# Values estimated by a neural network for known or invented materials (not first-principles results)

compound & method & remark & Young's modulus [GPa] \\
\hline
melt-quenched amorphous 50.9TiO$_2$–21.2P$_2$O$_5$–27.9ZrO$_2$ (mol%) & ML-r2SCAN+rVV10 & a learned potential made the glass & 85 \\
melt-quenched amorphous 76.6SnO$_2$–14.3Ga$_2$O$_3$–9.1WO$_3$ (mol%) & ML-r2SCAN+rVV10 & a learned potential made the glass & 121 \\
amorphous Al70H24B6 oxide & ML-r2SCAN+rVV10 & a learned potential made the glass & 134 \\
amorphous Ti57Te39P4 oxide & ML-r2SCAN+rVV10 & a learned potential made the glass & 71 \\